Rough figures, taken from calculations and perturbed at random.

In this work, the segregation energy at the most favorable site for Nb in Al at 500 K at the approximate r2SCAN meta-GGA level is about -0.47 eV.
For chlorine in palladium at 550 K, the segregation energy at the most favorable site expected from approximate r2SCAN meta-GGA is about -1.7 eV.
In the approximate r2SCAN meta-GGA description of iridium in copper at 750 K, the segregation energy at the most favorable site is about 0.0 eV.
When tellurium in iridium at 450 K is treated with approximate r2SCAN meta-GGA, the segregation energy at the most favorable site is about -1.59 eV.
Next is Ni in Mo at 550 K, where approximate r2SCAN meta-GGA puts the segregation energy at the most favorable site at about -1.80 eV.
Turning to bromine in platinum at 500 K, the approximate r2SCAN meta-GGA segregation energy at the most favorable site amounts to -1.18 eV.
For Mo in Au at 900 K, approximate r2SCAN meta-GGA gives the segregation energy at the most favorable site as 0.26 eV.
Turning to O in Ir at 800 K, the approximate r2SCAN meta-GGA segregation energy at the most favorable site amounts to about -1.5 eV.
Property: segregation energy at the most favorable site; system: chromium in copper at 800 K; approximate r2SCAN meta-GGA value: -0.69 eV.
For Al in an hcp Co matrix (T = 800 K), the segregation energy at the most favorable site expected from approximate r2SCAN meta-GGA is -0.2 eV.
Turning to antimony in tantalum at 750 K, the approximate r2SCAN meta-GGA segregation energy at the most favorable site amounts to -0.52 eV.
For magnesium in molybdenum at 450 K, the segregation energy at the most favorable site expected from approximate r2SCAN meta-GGA is -0.4 eV.
We consider Ni in Ti at 550 K, for which the approximate r2SCAN meta-GGA segregation energy at the most favorable site is -1.14 eV.
In approximate r2SCAN meta-GGA, the segregation energy at the most favorable site associated with B in an hcp Co matrix (T = 500 K) is -1.3 eV.
